According to ML-r²SCAN+rVV10, non-crystalline P–Sn–W–O (19.3 at.% P, 5.5 at.% Sn, 4 at.% W and 71.2 at.% O) (remark: a learned potential made the glass) has a formation energy of -2.2 eV/atom.
At the ML-r²SCAN with HSE06 band edges level, O-site F in HgCdO2 (R-3m) (remark: further charges may be stable) shows a transition level above valence band (+1/0) of 1.7 eV.